Estimated by a model fitted to DFT

compound, system, functional, activation energy for migration [eV]
zinc-blende AlAs, +2 state of Mo(i), ML-estimated r2SCAN, 1.36